Estimates from a network trained on simulations for known or invented materials (not simulated directly)

ML-r2SCAN+rVV10 predicts that Ca6N2PBr3 in C2/m has a formation energy of -1.70 eV/atom. ML-DFT-r2SCAN predicts that Ca3Ge5Zr2Se10 in R-3m has a formation energy of -1.13 eV/atom. ML-r2SCAN+rVV10 gives Ag5InLa in P3 a formation energy of -0.22 eV/atom. ML-DFT-r2SCAN predicts that MgRhAu23Sb7O32 in C2 has a formation energy of -0.65 eV/atom.